# Surrogate-model predictions for possibly hypothetical materials (not simulated directly)

Within ML-DFT-r2SCAN, a neutral Cl-site vacancy in ZnCuCl4 in I4/mcm, #140 (Cl-rich regime) is found to have a formation energy of 2.0 eV.

A neutral I-site vacancy in Cs4AuI3 in P4/mmm, #123 (I-rich regime) was studied in ML-r²SCAN+rVV10, where its formation energy equals 3.8 eV.

A neutral Re-site vacancy in Re2Os2Pd9O3 in I-4m2, #119 (Re-rich regime) was studied in ML-DFT-r2SCAN, where its formation energy equals 0.7 eV.

Within ML-DFT-r2SCAN, a neutral Sr vacancy in Sr3Ni3Sn2Pd2 in P-4m2 (Sr-rich) is found to have a formation energy of 2.4 eV.

A neutral K-site vacancy in KTaO3 in R-3, #148 (K-rich regime) was studied in ML-DFT-r2SCAN, where its formation energy equals 5.1 eV.

A neutral Ga-site vacancy in Ba3Al2Ga2 in Immm, #71 (Ga-rich regime) was studied in ML-DFT-r2SCAN, where its formation energy equals 1.6 eV.

A neutral Co-site vacancy in TiWCoB2 in Pmmn, #59 (Co-rich regime) was studied in ML-DFT-r2SCAN, where its formation energy equals 2.0 eV.

Within ML-DFT-r2SCAN, a neutral O vacancy in K2Pd3PtO6 in R-3m (O-rich) is found to have a formation energy of 2.7 eV.

Within ML-DFT-r2SCAN, a neutral Dy-site vacancy in Dy3CoO6 in Cmc2_1, #36 (Dy-rich regime) is found to have a formation energy of 12.3 eV.

Within ML-DFT-r2SCAN, a neutral Sc-site vacancy in ScPdAl2 in P4/mmm, #123 (Sc-rich regime) is found to have a formation energy of 2.0 eV.

Within ML-DFT-r2SCAN, a neutral S vacancy in LuCuHfS4 in P4122 (S-rich) is found to have a formation energy of 3.6 eV.

A neutral Lu vacancy in LuHf3N2 in Cm (Lu-rich) was studied in ML-DFT-r2SCAN, where its formation energy equals 3.5 eV.